Values estimated by a neural network for materials that may not exist (not first-principles results):

Calculations on C20Br22CaN8O6 [#2] with ML-r2SCAN+rVV10 yield an effective mass of electrons of 7.7 mₑ.

Calculations on C2H8S4O4Se [P-1] with ML-r2SCAN+rVV10 yield an effective mass of electrons of 2.63 mₑ.

Calculations on CsK2CoO2 [I4/mmm] with ML-DFT (r2SCAN) yield an effective mass of electrons of 1.02 mₑ.

Calculations on Ca2GaF7 [#62] with ML-DFT (r2SCAN) yield an effective mass of electrons of 0.63 mₑ.

With ML-DFT (r2SCAN), we obtain for Li2O2 [#187] an effective mass of electrons of 0.78 mₑ.

With ML-r2SCAN+rVV10, we obtain for C2H10N2OS3W [#14] an effective mass of electrons of 4.2 mₑ.

Calculations on Hf2SnO6 [C2/m] with ML-r2SCAN+U yield an effective mass of electrons of 0.48 mₑ.

Calculations on CdTiSiO5 [#2] with ML-DFT (r2SCAN) yield an effective mass of electrons of 2.38 mₑ.

With ML-r2SCAN+rVV10, we obtain for ordered Ga0.5Al0.5Br2 [#52] an effective mass of electrons of 1.07 mₑ.

Calculations on C16H13Br2RuO [#11] with ML-r2SCAN+rVV10 yield an effective mass of electrons of 8.9 mₑ.

Calculations on Rb2Y2PaTe6 [#12] with ML-r2SCAN+rVV10 yield an effective mass of electrons of 1.87 mₑ.

With ML-DFT (r2SCAN), we obtain for Nd2ZrSe5 [#62] an effective mass of electrons of 0.75 mₑ.